Estimates for ideal, clean interfaces

{"compound": "K(110) on HfSiO4(100) (zircon structure)", "method": "ML-predicted r²SCAN+rVV10", "remark": "this method failed a lab check: a work of adhesion's change between two substrates", "work of separation [J/m2]": 0.69}